About these data: all values are estimated by a machine-learned model of the named method and are neither calculated nor measured. Some random noise has been added.

We report the surrogate r2SCAN meta-GGA bulk-to-interface segregation energy for the S_Si substitutional defect at the junction of WSi₂ and Si(001) (remark: an idealized interface) as -2.25 eV.
Q: What is the surrogate HSE06 hybrid DFT binding energy of the complex (positive = bound) for neutral pair from neutral constituents for boron in an interstitial position complexed with vanadium in an interstitial position in Si? A: about 1.91 eV.
Within the surrogate r2SCAN meta-GGA approximation, the segregation energy (minimum dopant energy over interface sites minus its energy within the semiconductor) for an interstitial titanium atom at the interface between HfNi₂Si₂ and Si(001) (remark: an idealized interface) takes the value -2.4 eV.
In the surrogate r2SCAN meta-GGA description of a layer of CuAu(101) on a substrate of anti-CdI2-type Nb₂C(01-11) with 1.1e15 silicon atoms per square centimetre sandwiched between them (remark: not checked against measurements), the relaxed work of separation (cost per unit area of detaching the film, with the impurity on the more favourable face) is 1.9 J m⁻².
In the surrogate HSE06 hybrid DFT description of Ni_{N}-Cu_{N} in sinoite (Si₂N₂O), the binding energy (positive if they attract) (between neutral defects) is about 0.5 eV.
Surrogate r2SCAN meta-GGA puts the interface segregation energy for nitrogen on a host lattice site at the Si(111) face beneath a layer of ReSi (remark: an idealized interface) at -1.32 eV.
The surrogate r2SCAN+rVV10 number for the relaxed work of separation (impurity left on the energetically preferred surface) of B-ended aluminium diboride-type TaB₂(0001) covered first with a sheet density of 5.2e14 nitrogen atoms per cm² and then with Al(111) (remark: this method has passed no lab check, and failed one on pairs that react) is 1.52 J m⁻².
Density functional theory with surrogate HSE06 hybrid DFT puts the association energy (isolated defects minus complex) for neutral pair from neutral constituents for a lithium–cobalt defect pair (Li$_\text{i}$–Co$_\text{Ge}$) in germanium at about 1.5 eV.
We report the surrogate r2SCAN+rVV10 separation energy per unit area (after relaxation, impurity kept on the side that minimizes the energy) for SiC(11-20) (4H type) coated with CuAu(101), with fluorine at 0.94 monolayer coverage at the boundary (remark: this method failed its lab check) as 0.3 J m⁻².
At the surrogate r2SCAN meta-GGA level, the solute segregation energy (energy with the dopant at its preferred interface site less that with it in the semiconductor) for an interface between TaGe₂ and Ge(110) containing boron substituting for Ge (remark: an idealized interface) is -0.1 eV.
With the surrogate r2SCAN+rVV10 functional, the work of separation after relaxation for a layer of Ir(111) on a substrate of monazite-type LaPO₄(001) with 3.3e14 atoms/cm² of phosphorus sandwiched between them (remark: this method failed a lab check: a work of adhesion's change between two substrates) works out to about 0.3 J m⁻².
For F on Ge's site next to interstitial Al in zinc-blende SiGe (F-43m, an ordered alloy), surrogate HSE06 hybrid DFT gives the E_b for neutral pair from neutral constituents (positive = bound) as 3.78 eV.
Within surrogate r2SCAN meta-GGA, the film-substrate work of separation (including relaxation, with the impurity remaining on the surface where it is more stable) for the Bi(0001)/C49-type HfSi₂(111) interface after the addition of oxygen at an areal density of 13.2 nm^-2 (remark: not checked against measurements) comes to 0.15 J m⁻².
For a system consisting of a defect pair of interstitial tantalum and a substitutional hydrogen impurity at the arsenic site in zincblende AlAs, the surrogate HSE06 hybrid DFT binding energy for neutral pair from neutral constituents (positive means attraction) is 2.5 eV.
What does surrogate HSE06 hybrid DFT give for the E_bind (neutral defects, energy cost of separating the pair) of a vacancy of N next to interstitial Mn in Si2N2O (Cmc21)? 4.8 eV.
Within the surrogate HSE06 hybrid DFT approximation, the binding energy (positive if they attract) (between neutral defects) for Si on P's site next to interstitial O in zinc-blende GaP (F-43m) takes the value about 0.65 eV.
We report the surrogate r2SCAN meta-GGA segregation energy (negative when the best interface site is more stable than a site inside the semiconductor) for iron at an interstitial site at an interface site in the a-In₀.₈Nb₀.₂O₁.₇/Si(001) stack (remark: an idealized interface; a learned potential made the glass) as -1.13 eV.
